Surrogate-model predictions

formula; space group; system; method; binding energy (positive if they attract) (Fermi level at the host's own trapped hole's level) [eV]
HfO2; Pca21; Ni on Hf's site next to a vacancy of O; ML-HSE06 hybrid DFT; 0.6